Surrogate-model predictions

I4/mcm Ta2Ni(101) on I41md NbAs(001) by surrogate r2SCAN+rVV10 => work of separation 4.9 J/m²
α-Al(111)/rhombohedral Ga₃PO₇(112̄0) interface by surrogate r2SCAN+rVV10 (remark: this method failed a lab check: work of separation) => work of separation 2.4 J/m²
I41md NbAs(001) on Fd-3m Lu2Sn2O7(110) by surrogate r2SCAN+rVV10 (remark: this method failed a lab check: work of separation) => work of separation 2.1 J/m²
rhombohedral Al₂O₃(011̄2)/tetragonal Ba₂HfS₄(001) interface by surrogate r2SCAN+rVV10 => work of separation 1.1 J/m²
WC-type ZrTe(101̄1)/tetragonal W₅Si₃(100) interface by surrogate r2SCAN+rVV10 => work of separation 2.5 J/m²
Cu(001) bonded to S-terminated Ti₂SC(0001) (211 MAX type) by surrogate r2SCAN+rVV10 (remark: this method has passed no lab check, and failed one on pairs that react) => work of separation 2.1 J/m²
orthorhombic BaTiO₃(010)/cubic K₂SiF₆(111) interface by surrogate r2SCAN+rVV10 => work of separation 0.3 J/m²
Pbam Ru5Si3(010) on Pnma BaCO3(001) by surrogate r2SCAN+rVV10 (remark: this method failed a lab check: work of separation) => work of separation 0.7 J/m²
P63/mcm Ti5Si3(0001) on P-62m Pd2Si(0001) by surrogate r2SCAN+rVV10 => work of separation 3.6 J/m²
orthorhombic Pt₃Ge₂(100)/trigonal HfTe₂(0001) interface by surrogate r2SCAN+rVV10 => work of separation 1.1 J/m²
rock-salt NdN(100)/orthorhombic Rh₂O₃(100) interface by surrogate r2SCAN+rVV10 => work of separation 3.3 J/m²
orthorhombic RuB₂(110)/cubic CaSe(100) interface by surrogate r2SCAN+rVV10 (remark: this method failed a lab check: work of separation) => work of separation 0.9 J/m²
antiperovskite Ti₃InN(100)/bcc V(110) interface by surrogate r2SCAN+rVV10 => work of separation 4.5 J/m²
orthorhombic Nb₅B₆(010)/pyrite-type RuTe₂(110) interface by surrogate r2SCAN+rVV10 (remark: this method failed a lab check: work of separation) => work of separation 3.4 J/m²
orthorhombic YBO₃(100)/cubic SrSe(100) interface by surrogate r2SCAN+rVV10 => work of separation 0.9 J/m²
orthorhombic SrZnO₂(001)/monoclinic ScAl₃N₄(010) [wurtzite (11-20)] interface by surrogate r2SCAN+rVV10 => work of separation 1.8 J/m²
orthorhombic Ti₆Ge₅(011)/hexagonal GaS(0001) interface by surrogate r2SCAN+rVV10 (remark: this method failed a lab check: work of separation) => work of separation 0.9 J/m²
orthorhombic Pd₃B(010)/rhombohedral MgPdF₆(011̄2) interface by surrogate r2SCAN+rVV10 (remark: this method failed a lab check: work of separation) => work of separation 1.6 J/m²
β-PbF₂(110)/cuprite Cu₂O(111) interface by surrogate r2SCAN+rVV10 => work of separation 0.8 J/m²
Fm-3m CaTe(100) on Fd-3m C(100) by surrogate r2SCAN+rVV10 => work of separation 1.2 J/m²
orthorhombic IrSi(101)/orthorhombic SrH₂(011) interface by surrogate r2SCAN+rVV10 (remark: this method failed a lab check: work of separation) => work of separation 1.4 J/m²
tetragonal Ta₂B(001)/cubic NbC(100) interface by surrogate r2SCAN+rVV10 => work of separation 3.9 J/m²
tetragonal Zr₃Te(110)/cubic YB₆(110) interface by surrogate r2SCAN+rVV10 => work of separation 4.7 J/m²
scheelite-type SrZnF₄(112)/trigonal SrSb₂O₆(101̄1) interface by surrogate r2SCAN+rVV10 => work of separation 1.4 J/m²